Note: every value here is a machine-learned estimate of the named method's result; none was calculated or measured. Some random noise has been added.

If surrogate HSE06 is used for W at an interstitial site directly beside C at a site normally held by O in SrTiO3 (I4/mcm) (remark: all defects neutral), the resulting defect-pair binding energy is 5.1 eV.
With surrogate HSE06, the binding energy (neutral pair relative to its separate neutral parts, positive if bound) for a single As atom replacing O paired with an extra Li atom between lattice sites at nearest-neighbour distance in Ga2O3 is about 1.0 eV.
For the binding energy (drop in energy from two distant neutral defects to one neutral pair) of the Ta_W substitutional defect adjacent to C on the W sublattice in bulk 2H-WS2, surrogate HSE06 yields 0.4 eV.
For one Sb atom in place of a host N atom next to an interstitial Co atom in BN (F-43m), the neutral binding energy (referenced to the two isolated neutral defects, positive if pairing is favoured) at the surrogate HSE06 level of theory is about 1.6 eV.
When a complex of a single Cr interstitial and Cu on the La sublattice at nearest-neighbour separation in LaAlO3 is treated with surrogate HSE06, the binding energy (cost of moving the two defects far apart, all species neutral) is about 6.91 eV.
According to surrogate HSE06, the binding energy (neutral pair relative to its separate neutral parts, positive if bound) for Si substituting for N and an extra Cu atom between lattice sites on neighbouring sites in bulk hexagonal BN equals about 3.8 eV.
Entry for an adsorbed Hf atom and a single Zn adatom side by side in monolayer WSe2: surrogate HSE06 binding energy (energy released when two neutral defects form a neutral pair) = 0.49 eV.
In the surrogate HSE06 description of the first-neighbour pair formed by Bi on the S sublattice and the B_i defect in ZnS (F-43m) (remark: all defects neutral), the binding energy is 2.99 eV.
[surrogate HSE06] The complex binding energy (sum of the two neutral formation energies minus that of the neutral pair) for substitutional Mn on the Hf site and the Ag interstitial in adjacent positions in the Hf0.5Zr0.5O2 in hafnia's polar orthorhombic form, with Hf and Zr in alternate (001) planes lattice is about 5.3 eV.
In the surrogate HSE06 description of Zn at a site normally held by Si in the first coordination shell of Sc substituting for Si in ZrSiO4, the association energy (energy released on pairing, with all species neutral) is 0.00 eV.
